# Predictions of a model fitted to DFT for possibly hypothetical materials (not simulated directly)

| Formula | Space group | Method | Abbe number |
|---|---|---|---|
| monoclinic La2NTeF | P2/m | ML-r²SCAN shifted to the HSE06 gap | 9.1 |
| monoclinic Si14H12Br3N5Os | C2/c | ML-r²SCAN+rVV10 shifted to the HSE06 gap | 14.4 |
| Y3SeBr7 | P3m1 | ML-r²SCAN+rVV10 shifted to the HSE06 gap | 21.2 |
| tetragonal Sr2BrClF2 | P4mm | ML-r²SCAN shifted to the HSE06 gap | 51.5 |
| cubic Rb2NaPrF6 | Fm-3m | ML-r²SCAN shifted to the HSE06 gap | 89 |
| monoclinic PdFeF5 | C2/m | ML-r²SCAN+U shifted to the HSE06 gap | 14.1 |
| Ba4ZnRuTa2O12 | P4/mmm | ML-r²SCAN shifted to the HSE06 gap | 16.4 |
| tetragonal Rb2VCl4 | I4/mmm | ML-r²SCAN+U+rVV10 shifted to the HSE06 gap | 41.8 |
| monoclinic CsBaScSi3O9 | P2_1/c | ML-r²SCAN shifted to the HSE06 gap | 62.0 |
| orthorhombic Sr3SnI8 | C222 | ML-r²SCAN+rVV10 shifted to the HSE06 gap | 15.1 |
| rhombohedral Ba3Y4O9 | R3 | ML-r²SCAN shifted to the HSE06 gap | 37.8 |
| BiMnInO5 | Pbam | ML-r²SCAN shifted to the HSE06 gap | 10.9 |